According to ML-r²SCAN, rhombohedral Cu<sub>5</sub>Ge<sub>2</sub> (space group R-3m) has a plasma frequency of 8.1 eV. At the ML-r²SCAN+rVV10 level, rhombohedral ZrNaS<sub>2</sub> (space group R-3m) shows a plasma frequency of 3.7 eV. At the ML-r²SCAN level, hexagonal AuPt<sub>2</sub>Pd<sub>3</sub> (space group P6<sub>3</sub>/m) shows a plasma frequency of 4.7 eV. According to ML-r²SCAN, from the Fermi surface, triclinic Co<sub>3</sub>TiSc<sub>2</sub>B<sub>3</sub>N<sub>3</sub> (space group P1) has a mean plasma frequency of 2.3 eV. At the ML-r²SCAN level, tetragonal Mg<sub>5</sub>Cr<sub>4</sub>Ru (space group P4/mmm) shows a plasma frequency of 3.2 eV. At the ML-r²SCAN, from the Fermi surface level, trigonal Ni<sub>2</sub>CoFe<sub>3</sub>Ca<sub>2</sub> (space group P-3m1) shows a mean plasma frequency of 3.7 eV. At the ML-r²SCAN level, rhombohedral Ti<sub>2</sub>ZrC (space group R-3m) shows a plasma frequency of 3.5 eV. At the ML-r²SCAN level, tetragonal SnCu<sub>5</sub>Ge (space group P4/mmm) shows a plasma frequency of 7.3 eV. According to ML-r²SCAN, from the Fermi surface, cubic Mo<sub>3</sub>Sc (space group Pm-3m) has a mean plasma frequency of 6.7 eV. According to ML-r²SCAN, orthorhombic Co<sub>2</sub>MnHf<sub>2</sub> (space group Immm) has a plasma frequency of 3.0 eV. At the ML-r²SCAN level, monoclinic RhPt<sub>2</sub>Ca<sub>8</sub> (space group Cm) shows a plasma frequency of 2.4 eV. At the ML-r²SCAN level, Y5IrAl4 (space group P4/mmm) shows a plasma frequency of 3.3 eV. At the ML-r²SCAN level, monoclinic Pd<sub>8</sub>Ga<sub>2</sub>Ta<sub>5</sub>Mg (space group Pm) shows a plasma frequency of 3.4 eV. According to ML-r²SCAN, orthorhombic MnWP (space group Pnma) has a plasma frequency of 2.6 eV. At the ML-r²SCAN+rVV10 level, rhombohedral Bi<sub>2</sub>AuBa<sub>4</sub> (space group R-3m) shows a plasma frequency of 2.0 eV. According to ML-r²SCAN, rhombohedral CoZnSc<sub>5</sub>Sb<sub>5</sub> (space group R3m) has a plasma frequency of 1.8 eV. According to ML-r²SCAN, orthorhombic Cu<sub>2</sub>Ni<sub>3</sub>La (space group Cmmm) has a plasma frequency of 3.8 eV. At the ML-r²SCAN level, TiNbRhIr (space group I-4m2) shows a plasma frequency of 5.8 eV. At the ML-r²SCAN level, orthorhombic AlAu<sub>2</sub>Sr<sub>2</sub> (space group Pmmn) shows a plasma frequency of 3.6 eV. According to ML-r²SCAN+rVV10, monoclinic Th<sub>3</sub>Ti<sub>3</sub>Te<sub>4</sub>Ru<sub>2</sub> (space group C2/m) has a plasma frequency of 1.8 eV. According to ML-r²SCAN, monoclinic Ni<sub>8</sub>Re<sub>6</sub>Ga<sub>8</sub>NbSr<sub>6</sub> (space group C2/m) has a plasma frequency of 2.1 eV. According to ML-r²SCAN, tetragonal Zn<sub>5</sub>Sc<sub>4</sub>Ca (space group P4/mmm) has a plasma frequency of 3.8 eV. At the ML-r²SCAN level, tetragonal Mg<sub>3</sub>GaPt<sub>4</sub>Y<sub>2</sub> (space group P-4m2) shows a plasma frequency of 4.3 eV. According to ML-r²SCAN, Sc6As2S (space group P-31m) has a plasma frequency of 2.0 eV. At the ML-r²SCAN+rVV10 level, orthorhombic Sr<sub>3</sub>Ge<sub>3</sub>Rh<sub>4</sub>Au<sub>4</sub> (space group Amm2) shows a plasma frequency of 3.1 eV. According to ML-r²SCAN, Mg3ZnSi (space group R-3m) has a plasma frequency of 5.2 eV. According to ML-r²SCAN, orthorhombic Ta<sub>9</sub>Y<sub>4</sub>Si<sub>9</sub> (space group Pnma) has a plasma frequency of 1.8 eV. According to ML-r²SCAN, trigonal Ba<sub>3</sub>Y<sub>4</sub>Al<sub>12</sub>Ge<sub>4</sub>Au<sub>5</sub> (space group P-3) has a plasma frequency of 2.8 eV. At the ML-r²SCAN level, monoclinic Pd<sub>2</sub>Ag<sub>5</sub>Zn<sub>3</sub>Se<sub>10</sub> (space group Cm) shows a plasma energy in r2SCAN of 2.0 eV. At the ML-r²SCAN level, tetragonal Ga<sub>4</sub>Ir<sub>2</sub>Hf<sub>3</sub> (space group I4/mmm) shows a plasma frequency of 3.1 eV. At the ML-r²SCAN, from the Fermi surface level, orthorhombic Cu<sub>2</sub>Pt<sub>2</sub>P (space group Ccc2) shows a mean plasma frequency of 3.8 eV. At the ML-r²SCAN level, rhombohedral ZnCuSeS (space group R3m) shows a plasma frequency of 3.6 eV.